Machine-learning estimates, not calculations

| compound | functional | W_sep [J/m2] |
|---|---|---|
| tetragonal NbP (001) on top of hexagonal TiSe (10-10) | estimated r²SCAN+rVV10 | 3.03 |